Estimates from a network trained on simulations for real and hypothetical materials.

Cs2RbSe4V in I-42m, No. 121; ML-r2SCAN+rVV10; electron density of states mass 2.07 m_e